Surrogate-model predictions

Task: estimate the ML-predicted r²SCAN+rVV10 result for orthorhombic Y4C5(110)/cubic Si(111) (remark: this method failed a lab check: work of separation).
Answer: work per unit area to separate the interface into two free surfaces 2.6 J/m^2

Task: estimate the ML-predicted r²SCAN+rVV10 result for P63mc CdSe(0001)A on R-3m SnSb2Te4(0001).
Answer: work per unit area to separate the interface into two free surfaces 0.2 J/m^2

Q: What does ML-predicted r²SCAN+rVV10 give for orthorhombic NiSi(111)/cubic FeRh(110)?
A: The work per unit area to separate the interface into two free surfaces is 3.8 J/m^2.

Q: What does ML-predicted r²SCAN+rVV10 give for cubic SrPd2(111)/trigonal GeO2(10-10) (remark: this method failed a lab check: work of separation)?
A: The work per unit area to separate the interface into two free surfaces is 2.7 J/m^2.

Q: What does ML-predicted r²SCAN+rVV10 give for cubic Mg2Sn(110)/tetragonal CdSnP2(110)?
A: The work per unit area to separate the interface into two free surfaces is 1.2 J/m^2.

Task: estimate the ML-predicted r²SCAN+rVV10 result for monoclinic TaSe3(10-2)/B2 YAg(110).
Answer: work per unit area to separate the interface into two free surfaces 2 J/m^2

Task: estimate the ML-predicted r²SCAN+rVV10 result for Zr(0001)/CaF2(110) (fluorite structure) (remark: this method failed a lab check: a work of adhesion's change between two substrates).
Answer: reversible work per unit area to separate the interface into two free surfaces 1 J/m^2

Task: estimate the ML-predicted r²SCAN+rVV10 result for P63/mmc AuSn(10-10) on P-3m1 HfTe2(0001).
Answer: work per unit area to separate the interface into two free surfaces 0.4 J/m^2

Q: What does ML-predicted r²SCAN+rVV10 give for cubic TiRu(110)/orthorhombic Ag2BaSnS4(010) (remark: this method failed a lab check: work of separation)?
A: The work per unit area to separate the interface into two free surfaces is 2.5 J/m^2.

Task: estimate the ML-predicted r²SCAN+rVV10 result for Fm-3m Al(110) on P63/mmc TlInS2(10-12) (remark: this method failed a lab check: work of separation).
Answer: work per unit area to separate the interface into two free surfaces 1 J/m^2

Q: What does ML-predicted r²SCAN+rVV10 give for P-6m2 WC(10-10) on F-43m TbNiSb(110) (remark: this method failed a lab check: work of separation)?
A: The work per unit area to separate the interface into two free surfaces is 2.9 J/m^2.

Task: estimate the ML-predicted r²SCAN+rVV10 result for fcc Co(110)/fcc Pt(111).
Answer: work per unit area to separate the interface into two free surfaces 4.8 J/m^2